# ML estimates for possibly hypothetical materials (not first-principles results)

ML-r²SCAN with hybrid band edges run on amorphous Ta0.8Tb0.2O2.3 gate dielectric on GaN (remark: a learned potential made the glass; this method failed a lab check; 4f levels left out) finished: electron injection barrier = 1.44 eV